Surrogate-model predictions for materials that may not exist (not first-principles results):

The (111) surface of AuPtIn2 (Fm-3m, #225) was studied in ML-r²SCAN, where its surface energy equals 0.62 J/m2.

Within ML-r²SCAN, the (111) surface of ZrTi2GeN (Cmcm, #63) is found to have a surface energy of 2.02 J/m2.

Within ML-r²SCAN, the (10-14) surface of TmOCl (R-3m) is found to have a surface energy of 0.51 J/m2.

Within ML-r²SCAN+rVV10, the (010) surface of SbOH2F (Pnma, #62) is found to have a surface energy of 0.20 J/m2.

Within ML-r²SCAN+rVV10, the (110) surface of Ti3V (Fm-3m, #225) is found to have a surface energy of 2.16 J/m2.

The (105) surface of Mg6Pd5In (Immm, #71) was studied in ML-r²SCAN, where its surface energy equals 1.05 J/m2.

The (01-11) surface of CdZn2P2 (P-3m1, #164) was studied in ML-r²SCAN, where its surface energy equals 0.43 J/m2.

The (001) surface of Ca3SeO6 (P21/c, #14) was studied in ML-r²SCAN, where its surface energy equals 1.18 J/m2.

The (11-20) surface of SrLu2H4O2 (P-3m1, #164) was studied in ML-r²SCAN, where its surface energy equals 0.83 J/m2.

Within ML-r²SCAN, the (100) surface of Sr2Al2SiO7 (P21) is found to have a surface energy of 1.22 J/m2.

The (10-11) surface of GaVO4 (P3121, #152) was studied in ML-r²SCAN, where its surface energy equals 0.70 J/m2.

The (111) surface of Mg12Si3S8 (Fm-3m, #225) was studied in ML-r²SCAN, where its surface energy equals 0.60 J/m2.

Within ML-r²SCAN+rVV10, the (1-21) surface of RbNaSiS3 (P-1, #2) is found to have a surface energy of 0.31 J/m2.

Within ML-r²SCAN, the (100) surface of ZrSiO4 (I41md, #109) is found to have a surface energy of 0.67 J/m2.

Within ML-r²SCAN, the (001) surface of Y10Al3GaAs2 (Fmmm) is found to have a surface energy of 1.08 J/m2.

The (10-10) surface of MgInAu2 (P63/mmc) was studied in ML-r²SCAN, where its surface energy equals 0.89 J/m2.

Within ML-r²SCAN, the (10-10) surface of BaF2 (P-62m, #189) is found to have a surface energy of 0.53 J/m2.

The (101) surface of KS2 (I-42d) was studied in ML-r²SCAN+rVV10, where its surface energy equals 0.29 J/m2.

The (10-10) surface of MgTa4O11 (P6322) was studied in ML-r²SCAN, where its surface energy equals 1.24 J/m2.

The (11-23) surface of K2MgNiGe2O7 (R32) was studied in ML-r²SCAN+U, where its surface energy equals 0.92 J/m2.

Within ML-r²SCAN, the (221) surface of Nb6NiAl (Pm-3, #200) is found to have a surface energy of 2.36 J/m2.

The (010) surface of La6Ti5B10Pt9 (Cmcm, #63) was studied in ML-GGA-PBEsol, where its surface energy equals 1.40 J/m2.

Within ML-r²SCAN+rVV10, the (102) surface of CsHTe (Pbca) is found to have a surface energy of 0.21 J/m2.

Within ML-r²SCAN, the (001) surface of Sr2PbSiN4 (I-42m, #121) is found to have a surface energy of 0.90 J/m2.

The (0001) surface of YPt2Ge (P63/mmc, #194) was studied in ML-r²SCAN+rVV10, where its surface energy equals 1.77 J/m2.

The (201) surface of ordered Mg0.75Zn0.25Ga (C2/m, #12) was studied in ML-r²SCAN, where its surface energy equals 0.67 J/m2.

Within ML-r²SCAN, the (001) surface of PtBi3 (P21/m) is found to have a surface energy of 0.28 J/m2.

Within ML-r²SCAN, the (100) surface of CaIrZnIn (Cmc21) is found to have a surface energy of 1.05 J/m2.

The (001) surface of Ir2PdGa3 (P4/mmm) was studied in ML-r²SCAN, where its surface energy equals 1.13 J/m2.

Within ML-r²SCAN, the (110) surface of YScMgIn (F-43m, #216) is found to have a surface energy of 1.08 J/m2.

The (100) surface of KCuGe (P213, #198) was studied in ML-r²SCAN, where its surface energy equals 0.51 J/m2.

The (331) surface of YBi (Fm-3m) was studied in ML-r²SCAN, where its surface energy equals 0.83 J/m2.